Neural-network predictions

Task: estimate the ML-r²SCAN with HSE06's shift result for amorphous zirconium tellurium oxide (Zr0.54Te0.46O2) (remark: a learned potential made the glass; this method failed a lab check).
Answer: estimated Tauc gap 3.92 eV

Q: What does ML-r²SCAN+rVV10 give for At2OSr2 [Ibam] (T/K = 300)?
A: The isotopically pure lattice thermal conductivity is 0.98 W/(m K).

Task: estimate the ML-r2SCAN result for the (111) surface of KAgMoO2F4 [P4/nmm] (from the bulk band edges).
Answer: ionization potential 6.30 eV

Q: What does ML-r2SCAN give for NiRu5Ta6 [R3m]?
A: The shear modulus is 78 GPa.

Q: What does ML-r2SCAN give for Ba8Fe4Ge9Sn3 [Pmm2]?
A: The estimated band gap is 0.00 eV.

Task: estimate the ML-r2SCAN result for C3Ge3Ti4U2 [C2/c].
Answer: estimated band gap 0.00 eV

Q: What does ML-r2SCAN give for AsCoFeP [Pmc2_1]?
A: The shear modulus is 122 GPa.

Task: estimate the ML-r²SCAN, quasi-harmonic to first order result for Hf2PdTi [P4/mmm].
Answer: mean linear thermal expansion at 300 K by r2SCAN 8.6 10⁻⁶/K